Surrogate-model predictions

rutile GeO2 (P42/mnm), Li on Ge's site next to Ti on Ge's site
functional: ML-predicted HSE06 hybrid DFT
binding energy (positive if they attract) (Fermi level at mid-gap): 0.23 eV

cubic Sc2O3 (Ia-3), complex of a Hf-for-Sc substitution and the vanadium interstitial
functional: ML-HSE06 hybrid DFT
remark: shallow levels aren't counted
transition level above valence band (+4/+3): 2.13 eV

2H-WSe2, complex of a Sr-for-W substitution and the Li interstitial
functional: ML-estimated HSE06 hybrid DFT
remark: shallow levels aren't counted
transition level below conduction band (-1/-2): 0.59 eV

Ga2O3 (C2/m), N migration by the interstitial mechanism, β-phase, charge 0
functional: estimated r2SCAN meta-GGA
migration barrier: 1.2 eV

monoclinic ordered Hf0.5Zr0.5O2 (Pc), complex of a Na-for-Zr substitution and a P-for-Hf substitution, long-range-ordered alloy
functional: surrogate HSE06 hybrid DFT
binding energy (positive if they attract) (between neutral defects): 4.73 eV

orthorhombic Si2N2O (Cmc2_1), complex of a P-for-Si substitution and a Ta-for-Si substitution
functional: ML-HSE06 hybrid DFT
remark: shallow levels aren't counted
transition level below conduction band (-1/-2): 1.37 eV

AlAs (F-43m), N migration by the interstitial mechanism, zinc-blende, charge +1
functional: estimated HSE06 hybrid DFT
migration barrier: 1.8 eV

zinc-blende ZnS, diffusion of the Cu_Zn-v_Zn complex, q=-3
functional: estimated r2SCAN meta-GGA
migration barrier: 1.36 eV

α-Al2O3 (R-3c), Fe on Al's site next to Y on Al's site
functional: ML-HSE06 hybrid DFT
remark: shallow levels aren't counted
transition level above valence band (+1/0): 1.27 eV

4H-SiC (P6_3mc), complex of a Ga-for-C substitution and a vanadium-for-Si substitution
functional: ML-HSE06 hybrid DFT
binding energy (positive if they attract) (between neutral defects): 1.52 eV

ferroelectric orthorhombic HfO2, complex of an Al-for-Hf substitution and a Nb-for-Hf substitution
functional: ML-estimated HSE06 hybrid DFT
remark: shallow levels aren't counted
transition level above valence band (-2/-3): 5.7 eV

monoclinic ZrO2, complex of a Ta-for-Zr substitution and the N interstitial
functional: ML-estimated HSE06 hybrid DFT
remark: shallow levels aren't counted
transition level above valence band (+5/+4): 0.11 eV

molybdenite (MoS2) (P6_3/mmc), complex of the H interstitial and the O interstitial
functional: ML-estimated HSE06 hybrid DFT
binding energy (positive if they attract) (H_i(+1) + O_i(0) → H_i–O_i(+1)): 0.37 eV

ZnTe (F-43m), Zr migration by the interstitial mechanism, zinc-blende, charge +2
functional: estimated r2SCAN meta-GGA
migration barrier: 1.42 eV

α-quartz SiO2, complex of a Hf-for-Si substitution and a Na-for-Si substitution
functional: ML-predicted HSE06 hybrid DFT
remark: shallow levels aren't counted
transition level above valence band (+1/0): 1.58 eV

hexagonal BN, complex of a Si-for-N substitution and the C interstitial
functional: ML-predicted HSE06 hybrid DFT
binding energy (positive if they attract) (Si_N(-1) + C_i(-2) → Si_N–C_i(-3)): 0.15 eV

InGaZnO4 (P2/m), Ti on In's site next to interstitial H, an ordered alloy
functional: ML-estimated HSE06 hybrid DFT
binding energy (positive if they attract) (Ti_In(+1) + H_i(+1) → Ti_In–H_i(+2)): -0.19 eV

zinc-blende GaAs (F-43m), Be on Ga's site next to Ti on Ga's site
functional: ML-estimated HSE06 hybrid DFT
binding energy (positive if they attract) (Be_Ga(-1) + Ti_Ga(0) → Be_Ga–Ti_Ga(-1)): 0.02 eV

wurtzite BeO (P63mc), Hf on Be's site next to Li on Be's site
functional: surrogate HSE06 hybrid DFT
binding energy (positive if they attract) (Hf_Be(+2) + Li_Be(-1) → Hf_Be–Li_Be(+1)): 1.34 eV

CuAu-I ordered In0.5Ga0.5As, complex of a Mn-for-Ga substitution and a Sr-for-Ga substitution, long-range-ordered alloy
functional: estimated HSE06 hybrid DFT
binding energy (positive if they attract) (Mn_Ga(-1) + Sr_Ga(-1) → Mn_Ga–Sr_Ga(-2)): -0.25 eV

wurtzite AlN, diffusion of the C_N-v_N complex, q=-2
functional: estimated r2SCAN meta-GGA
migration barrier: 4.78 eV

antiferrodistortive SrTiO3, complex of a Ba-for-Sr substitution and a missing Sr atom
functional: estimated HSE06 hybrid DFT
remark: shallow levels aren't counted
transition level above valence band (0/-2): 0.68 eV

tetragonal SnO, complex of a Be-for-Sn substitution and the vanadium interstitial
functional: estimated HSE06 hybrid DFT
binding energy (positive if they attract) (Fermi level at mid-gap): 2.11 eV

hexagonal La2O3 (P-3m1), Cl on O's site next to Si on La's site
functional: ML-estimated HSE06 hybrid DFT
binding energy (positive if they attract) (between neutral defects): 1.43 eV

fluorite CeO2, complex of a Te-for-O substitution and a Zr-for-Ce substitution
functional: estimated HSE06 hybrid DFT
remark: shallow levels aren't counted
transition level above valence band (+8/+6): 0.42 eV

fcc Al, diffusion of the As_Al-v_Al complex
functional: ML-r2SCAN meta-GGA
migration barrier: 0.91 eV

fluorite CaF2, complex of a C-for-F substitution and the C interstitial
functional: estimated HSE06 hybrid DFT
binding energy (positive if they attract) (C_F(+5) + C_i(+2) → C_F–C_i(+7)): -1.75 eV

zinc-blende GaP, Mo diffusing interstitially, q=+4
functional: ML-predicted r2SCAN meta-GGA
migration barrier: 1.72 eV

β-Si3N4, C diffusing interstitially, q=+2
functional: surrogate r2SCAN meta-GGA
migration barrier: 1.08 eV

C-type Y2O3, complex of a Na-for-Y substitution and a Sr-for-Y substitution
functional: ML-predicted HSE06 hybrid DFT
binding energy (positive if they attract) (Na_Y(0) + Sr_Y(-1) → Na_Y–Sr_Y(-1)): 0.57 eV

zircon-type ZrSiO4, Sn diffusing interstitially, q=+4
functional: ML-predicted HSE06 hybrid DFT
migration barrier: 1.3 eV

zinc-blende BAs, N diffusing interstitially, q=0
functional: surrogate HSE06 hybrid DFT
migration barrier: 1.73 eV